SnCO3F (space group P21/c) by ML-r2SCAN+rVV10 -> predicted hydrostatic deformation potential of the lowest direct gap (dE/d ln V) 3.11 eV
Na3Mo2Br9 (space group P63/mmc) by ML-r2SCAN+U+rVV10 -> predicted hydrostatic deformation potential of the lowest direct gap (dE/d ln V) 1.13 eV
XeSbO3F (space group P21/c) by ML-r2SCAN+rVV10 -> predicted hydrostatic deformation potential of the lowest direct gap (dE/d ln V) 0.92 eV
C7H6CdN4S2 (space group P21/c) by ML-r2SCAN+rVV10 -> predicted hydrostatic deformation potential of the lowest direct gap (dE/d ln V) 0.48 eV
CrSnTeO6 (space group P42nm) by ML-r2SCAN+U -> predicted hydrostatic deformation potential of the lowest direct gap (dE/d ln V) -5.69 eV
SbMn2O5 (space group Pbam) by ML-r2SCAN+U -> predicted hydrostatic deformation potential of the lowest direct gap (dE/d ln V) -0.02 eV
Zn3BeSe4 (space group I-42m) by ML-r²SCAN -> predicted hydrostatic deformation potential of the lowest direct gap (dE/d ln V) -5.10 eV
LiBrO3 (space group Pnma) by ML-r²SCAN -> predicted hydrostatic deformation potential of the lowest direct gap (dE/d ln V) 0.71 eV